Output of a DFT surrogate for materials that may not exist (not calculations):

Formula, Space group, Theory, Remark, Predicted band-gap energy [eV]
YbAl(AsO₄)₂, C2/m, ML-DFT-HSE06, -, 4.30
Ga₄HCl₆, C2/m, ML-DFT-HSE06, -, 4.19
K₃SbS₃Se, R3m, ML-G0W0 with spin-orbit coupling, -, 3.93
KHo2CuSe4, Cmcm, ML-DFT-HSE06, 4f levels left out, 1.69
Cu₂Hg₂CdBe₃Al₂Se₁₀, C2, ML-DD-RSH-CAM with spin-orbit coupling, -, 2.21
ScInTe₄Au₂, Pbcn, ML-DFT-HSE06, -, 1.28
RbNbAl2O6, Pmc21, ML-PBE0, -, 6.25
C₈In₆ClF₃N₂S₄, P1̄, ML-DFT-HSE06, -, 1.20
Cu3MnSe8, Pm-3m, ML-DFT-HSE06, -, 0.00
SrLiPb₂I₇, Amm2, ML-DD-RSH-CAM with spin-orbit coupling, -, 3.07
C14H12SeN5, P-1, ML-DFT-HSE06, -, 2.83
Bi₈Te₃S₉, P1̄, ML-HSE06+D3, -, 1.07
AgHg₂BSe₄, Pmn2₁, ML-DFT-HSE06, -, 0.92
RbCaBrCl₂, P4mm, ML-DFT-HSE06, -, 6.05
HgCd3Se4, P-43m, ML-DD-RSH-CAM with spin-orbit coupling, -, 1.34
LiAlTiSe₄, I4̄, ML-DD-r²SCANH with spin-orbit coupling, -, 2.76